Machine-learning estimates, not calculations

According to ML-estimated r2SCAN+rVV10, LaOS (110) on SrMg2Bi2 (10-11) has an ideal work of separation of 0.9 J/m^2. At the ML-estimated r2SCAN+rVV10 level, Pb (111) on NaRhO2 (10-14) (remark: this method failed a lab check: work of separation) shows an ideal work of separation of 1.21 J/m^2. According to ML-estimated r2SCAN+rVV10, Pm-3m VIr3(111) on Pm-3m LuPd(110) has an ideal work of separation of 4.08 J/m^2. At the ML-estimated r2SCAN+rVV10 level, PrHg (111) on Bi (01-12) shows an ideal work of separation of 1.78 J/m^2. At the ML-estimated r2SCAN+rVV10 level, BaAg5 (10-10) on TiGa3 (101) shows an ideal work of separation of 2 J/m^2. According to ML-estimated r2SCAN+rVV10, Pt2Si3 (10-10) on LaN (100) (remark: this method failed a lab check: work of separation) has an ideal work of separation of 1.97 J/m^2. According to ML-estimated r2SCAN+rVV10, α-W (110) on Rb2P3 (001) (remark: this method failed a lab check: work of separation) has an ideal work of separation of 0.48 J/m^2. At the ML-estimated r2SCAN+rVV10 level, Sr (001) deposited on LaScO3 (001) (remark: this method failed a lab check: a work of adhesion's change between two substrates) shows an ideal work of separation of 0.8 J/m^2. According to ML-estimated r2SCAN+rVV10, TcP3 (100) on BeO (0001)B has an ideal work of separation of 0.59 J/m^2. At the ML-estimated r2SCAN+rVV10 level, CuAl2 (110) on ScTe (10-10) shows an ideal work of separation of 0.81 J/m^2. At the ML-estimated r2SCAN+rVV10 level, P63/mmc Be(10-10) on Pm-3n Mo3Ge(100) shows an ideal work of separation of 3.9 J/m^2. According to ML-estimated r2SCAN+rVV10, P63/mcm Zr5Si3(10-10) on Fd-3m MgAl2O4(110) (remark: this method failed a lab check: work of separation) has an ideal work of separation of 2.08 J/m^2. According to ML-estimated r2SCAN+rVV10, NbTe4 (110) on P (010) (remark: this method failed a lab check: work of separation) has an ideal work of separation of 0.22 J/m^2. At the ML-estimated r2SCAN+rVV10 level, P4/mcc NbTe4(100) on Fm-3m PtSn2(110) shows an ideal work of separation of 0.62 J/m^2. According to ML-estimated r2SCAN+rVV10, Zr3O (0001) on Li2O (111) (remark: this method failed a lab check: work of separation) has an ideal work of separation of 1.36 J/m^2. At the ML-estimated r2SCAN+rVV10 level, CoB (001) on Nd2O2S (0001) (remark: this method failed a lab check: work of separation) shows an ideal work of separation of 1.48 J/m^2. At the ML-estimated r2SCAN+rVV10 level, WN (10-10) on V2Se9 (110) (remark: this method failed a lab check: work of separation) shows an ideal work of separation of 0.47 J/m^2. At the ML-estimated r2SCAN+rVV10 level, HoRh (100) on YIr2 (100) shows an ideal work of separation of 4.32 J/m^2. At the ML-estimated r2SCAN+rVV10 level, Co2MnGe (111) on ScAl3C3 (0001) (remark: this method failed a lab check: work of separation) shows an ideal work of separation of 3.49 J/m^2. According to ML-estimated r2SCAN+rVV10, NbAu2 (10-10) on ZnCl2 (100) (remark: this method failed a lab check: work of separation) has an ideal work of separation of 1.71 J/m^2. At the ML-estimated r2SCAN+rVV10 level, Ti3B4 (001) on α-W (110) shows an ideal work of separation of 4.12 J/m^2. According to ML-estimated r2SCAN+rVV10, RhSi (100) on Hf3Ge2 (100) has an ideal work of separation of 3.4 J/m^2. At the ML-estimated r2SCAN+rVV10 level, AgMg (110) deposited on SrVO3 (110) (remark: this method has passed no lab check, and failed one on pairs that react) shows an ideal work of separation of 1.23 J/m^2. At the ML-estimated r2SCAN+rVV10 level, ZrRh3 (100) on CdF2 (110) (remark: this method failed a lab check: work of separation) shows an ideal work of separation of 2.15 J/m^2. According to ML-estimated r2SCAN+rVV10, In (101) on Ta5Ge3 (101) has an ideal work of separation of 2.37 J/m^2. At the ML-estimated r2SCAN+rVV10 level, Zr2InN (0001) on NbB2 (10-11) shows an ideal work of separation of 4.42 J/m^2. According to ML-estimated r2SCAN+rVV10, hexagonal Co (0001) on IrGe (001) has an ideal work of separation of 3.23 J/m^2. At the ML-estimated r2SCAN+rVV10 level, Fd-3m Lu2Sn2O7(110) on Ama2 Sr2GeSe4(100) shows an ideal work of separation of 1.05 J/m^2. According to ML-estimated r2SCAN+rVV10, YGe (111) on ZnSnAs2 (110) (remark: this method failed a lab check: work of separation) has an ideal work of separation of 1.43 J/m^2. At the ML-estimated r2SCAN+rVV10 level, Pm-3m LuPd(100) on P4/mmm MnIr(112) shows an ideal work of separation of 3.73 J/m^2. According to ML-estimated r2SCAN+rVV10, Fdd2 PdF4(100) on P42/mnm CoF2(101) has an ideal work of separation of 1.17 J/m^2. At the ML-estimated r2SCAN+rVV10 level, Mo2N (001) on KI (110) (remark: this method failed a lab check: work of separation) shows an ideal work of separation of 0.46 J/m^2.